Surrogate-model predictions

We ran estimated HSE06 on the C_Si substitutional defect in the first coordination shell of Ag on the Ge sublattice in zinc-blende SiGe (space group F-43m) (an ordered alloy) and found that its binding energy of the -2 complex is 0.6 eV.